Estimates for ideal, clean interfaces

At the ML-r2SCAN+rVV10 level, cubic Mg2Sn(111) covered by L21 Co2FeAl(111) (remark: this method failed a lab check: work of separation) shows a work of separation of 2.3 J/m². According to ML-r2SCAN+rVV10, orthorhombic SiSe2(010) covered by cubic YPt3(100) (remark: this method failed a lab check: work of separation) has a work of separation of 1.83 J/m². At the ML-r2SCAN+rVV10 level, tetragonal CuGaTe2(110) covered by α-Ga(111) (remark: this method failed a lab check: work of separation) shows a work of separation of 0.89 J/m². At the ML-r2SCAN+rVV10 level, the rutile-structured SiO2(110)–Ce(001) interface (remark: this method failed a lab check: a work of adhesion's change between two substrates) shows a work of separation of 1.89 J/m². According to ML-r2SCAN+rVV10, ferroelectric orthorhombic ZrO2(100) covered by cubic RbI(100) has a work of separation of 0.45 J/m². According to ML-r2SCAN+rVV10, hexagonal Ru(10-11) covered by hexagonal Hf5Ge3(10-10) has a work of separation of 5.22 J/m². According to ML-r2SCAN+rVV10, cubic TiC(100) covered by orthorhombic PtGe(001) has a work of separation of 2.25 J/m². At the ML-r2SCAN+rVV10 level, tetragonal YSi2(001) covered by CsCl-type NdCd(100) shows a work of separation of 2.77 J/m². According to ML-r2SCAN+rVV10, P63mc Ru7B3(11-20) on Fm-3m Pt(110) has a work of separation of 4.46 J/m². At the ML-r2SCAN+rVV10 level, Fm-3m PtIn2(111) on Im-3m Nb(110) shows a work of separation of 2.57 J/m². At the ML-r2SCAN+rVV10 level, fcc Ag(100) covered by tetragonal TiAlN2(001) [rock salt (100)] shows a work of separation of 2.01 J/m². According to ML-r2SCAN+rVV10, orthorhombic SrNbO3(010) covered by hexagonal NbN(10-10) has a work of separation of 2.59 J/m². At the ML-r2SCAN+rVV10 level, Pbcn W2C(010) on Fm-3m SnTe(111) (remark: this method failed a lab check: work of separation) shows a work of separation of 2.18 J/m². According to ML-r2SCAN+rVV10, cubic YMg(111) covered by hexagonal Ta5N6(0001) has a work of separation of 3.68 J/m². According to ML-r2SCAN+rVV10, cubic TmMg(100) covered by η′-Cu6Sn5(001) has a work of separation of 2.82 J/m². At the ML-r2SCAN+rVV10 level, aragonite-type NdBO3(100) covered by rhombohedral Ga2O3(01-12) shows a work of separation of 1.54 J/m². According to ML-r2SCAN+rVV10, F-43m CuI(111)B on Cmc21 Ag5SbS4(110) has a work of separation of 0.45 J/m². According to ML-r2SCAN+rVV10, the V2C(111)–Ni(001) interface (remark: this method has passed no lab check, and failed one on pairs that react) has a work of separation of 4.14 J/m². According to ML-r2SCAN+rVV10, cubic SnTe(110) covered by zircon-type HfSiO4(101) has a work of separation of 0.88 J/m². According to ML-r2SCAN+rVV10, rock-salt TbTe(100) covered by monoclinic CuAl(11-2) has a work of separation of 1.26 J/m². According to ML-r2SCAN+rVV10, orthorhombic ScAlN2(100) [wurtzite (11-20)] covered by rhombohedral Ba3As2O8(0001) has a work of separation of 0.93 J/m². According to ML-r2SCAN+rVV10, tetragonal BaO2(001) covered by tetragonal HfO2(100) has a work of separation of 0.77 J/m². At the ML-r2SCAN+rVV10 level, bcc Nb(111) covered by monoclinic CuAl(10-1) shows a work of separation of 4.03 J/m². At the ML-r2SCAN+rVV10 level, B2 HoRh(110) covered by monoclinic CuAl(001) shows a work of separation of 2.94 J/m². At the ML-r2SCAN+rVV10 level, hexagonal LaZn5(10-10) covered by cubic BaNbO3(100) shows a work of separation of 2.29 J/m². According to ML-r2SCAN+rVV10, cubic ScPd3(100) covered by Heusler Co2MnGe(100) has a work of separation of 4.55 J/m². According to ML-r2SCAN+rVV10, orthorhombic Sr2Nb2O7(010) covered by fcc Pt(111) (remark: this method failed a lab check: work of separation) has a work of separation of 0.77 J/m². According to ML-r2SCAN+rVV10, hexagonal TaS2(0001) covered by orthorhombic Cu2GeTe3(010) has a work of separation of 0.37 J/m². According to ML-r2SCAN+rVV10, rhombohedral LaAlO3(0001) covered by CsCl-type NdHg(111) (remark: this method failed a lab check: work of separation) has a work of separation of 1.42 J/m². At the ML-r2SCAN+rVV10 level, orthorhombic Sr3As4(010) covered by rhombohedral MoB2(10-14) (remark: this method failed a lab check: work of separation) shows a work of separation of 1.75 J/m². At the ML-r2SCAN+rVV10 level, tetragonal SnO2(100) covered by tetragonal MoSi2(101) (remark: this method failed a lab check: work of separation) shows a work of separation of 2.12 J/m². At the ML-r2SCAN+rVV10 level, the OsO2(101)–Hf(0001) interface (remark: this method has passed no lab check, and failed one on pairs that react) shows a work of separation of 5.51 J/m².